Machine-learning estimates, not calculations

At the surrogate r²SCAN+rVV10 level, WC(11-20) [P-6m2] grown on BaTe(100) [Fm-3m] (remark: this method failed a lab check: work of separation) shows a separation work of 1.6 J/m².
According to surrogate r²SCAN+rVV10, ThP(100) [Fm-3m] grown on Mo(100) [Im-3m] has a separation work of 3.1 J/m².
According to surrogate r²SCAN+rVV10, P4/mmm TiAl(001) on P4mm BaTiO3(100) (remark: this method failed a lab check: work of separation) has a separation work of 4.1 J/m².
At the surrogate r²SCAN+rVV10 level, Pnma IrGe(001) on R-3m HgIn(10-14) shows a separation work of 1.9 J/m².
At the surrogate r²SCAN+rVV10 level, Zn(0001) [P6<sub>3</sub>/mmc] grown on Pt<sub>2</sub>Si(100) [I4/mmm] shows a separation work of 2.4 J/m².
According to surrogate r²SCAN+rVV10, P63/mmc NiAs(10-10) on Fm-3m LaMg3(100) has a separation work of 2.7 J/m².
At the surrogate r²SCAN+rVV10 level, La(111) [Fm-3m] grown on Th(110) [Fm-3m] shows a separation work of 2 J/m².
At the surrogate r²SCAN+rVV10 level, I4/mmm TiGa3(112) on Pnnm PtGe2(010) shows a separation work of 2.1 J/m².